MoN/GaAs(001) Schottky junction by ML-DFT-r2SCAN → interfacial energy -2.16 J m⁻²
AgMg2GaS4 (space group I-42m), lithium-for-magnesium substitution (Li_Mg), growth conditions giving the lowest defect formation energy by ML-r²SCAN with HSE06 band edges (remark: further charges may be stable) → defect formation enthalpy with the Fermi energy at midgap 0.09 eV